# Surrogate-model predictions (not simulated directly)

film of V (110) on δ-MoN-type MoN (0001)
functional: ML-r2SCAN+rVV10
remark: this method failed a lab check
work of separation: 5.82 J/m²

1L MoS2 on a W (111) electrode
functional: ML-r2SCAN+rVV10
unrelaxed work of separation: 2.20 J/m²